Machine-learning estimates for possibly hypothetical materials.

an ML model of a dielectric-dependent hybrid + SOC predicts that YInO3/PbHfO3 on KNbO3(001) (remark: this method failed a lab check) has a conduction band offset ΔEc (positive if lower in the first layer) of -1.27 eV.
ML-r²SCAN+rVV10 gives Be at infinite dilution in rhombohedral Bi (space group R-3m, no. 166) a solution enthalpy referenced to the pure solute element of 1.69 eV.
ML-DFT (r2SCAN) gives trigonal ZnCd2S3 (space group P3m1, no. 156) an ε(0) of 9.1.
ML-hybrid DFT (HSE06) predicts that the (100) facet of orthorhombic Mg2Zn3SeS4 (space group Cmc2_1, no. 36) (from the bulk band edges) has an IP of 6.88 eV.
ML-DFT (r2SCAN) gives orthorhombic BaLa10InAg2Ir2 (space group Cmce, no. 64) a shear modulus of 12.9 GPa.
ML-DFT (r2SCAN) gives monoclinic HfAt4 (space group C2/c, no. 15) an ε(0) of 8.9.
ML-DFT (r2SCAN) gives BaSO4 (space group Pnma) an enthalpy of formation of -2.45 eV atom⁻¹.
ML-DFT (r2SCAN) predicts that rhombohedral LuHfN2 (space group R-3m, no. 166) has an unscreened plasma frequency of 6.61 eV.
ML-r²SCAN+rVV10 predicts that monoclinic C8H8Cu2N8 (space group P2_1/c, no. 14) has a predicted Eg of 2.44 eV.
ML-DFT (r2SCAN) gives orthorhombic Sc4C2Bi (space group Cmcm, no. 63) an unscreened plasma frequency of 2.06 eV.
ML-DFT (r2SCAN) gives rhombohedral Pa3V3Al2 (space group R32, no. 155) a bulk modulus of 104 GPa.
ML-DFT (r2SCAN) gives a-ZrO2 covered by Sb3Pd, with 7 O/nm² at the interface (remark: a learned potential made the glass) an ideal work of separation with unrelaxed surfaces of 2.41 J/m^2.
ML-r²SCAN+rVV10 gives amorphous calcium-silver-hafnium-selenium (40 at.% Ca, 15 at.% Ag, 9 at.% Hf and 36 at.% Se) (remark: a learned potential made the glass) a modulus of elasticity of 41.8 GPa.
ML-r²SCAN+rVV10 with HSE06 band edges predicts that the TaN(100)/1L-Bi2Se3 contact (remark: this method failed a lab check) has a φBn of -0.76 eV.
ML-r²SCAN+rVV10 predicts that monoclinic SrSbS2I (space group P2_1/m, no. 11) has a predicted Eg of 1.88 eV.
ML-DFT (r2SCAN) gives crystalline NbCd on amorphous HfO2 (remark: a learned potential made the glass; this method failed a lab check) an effective work function of 3.76 eV.